Surrogate-model predictions

orthorhombic Cu3Sn (001) with a hexagonal LaCu2 (10-10) overlayer was studied in estimated r2SCAN+rVV10, where its work of separation equals 2.3 J/m².
trigonal CaMg2Bi2 (0001) with a cubic Cs2SnCl6 (111) overlayer was studied in estimated r2SCAN+rVV10, where its work of separation equals 0.5 J/m².
Within estimated r2SCAN+rVV10, cubic LaMg (110) with a hexagonal VB2 (10-12) overlayer is found to have a work of separation of 3.2 J/m².
rhombohedral MnTiO3 (0001) with a tetragonal Ba2TiSi2O8 (100) overlayer was studied in estimated r2SCAN+rVV10, where its work of separation equals 1.2 J/m².